1. Ac4Te3S [Cmmm]: ML-r2SCAN+rVV10 44 component of the elastic stiffness tensor in Voigt notation 31.7 GPa
2. RbMnIF6 [Cm]: ML-r2SCAN+U+rVV10 spontaneous magnetization 0.222 T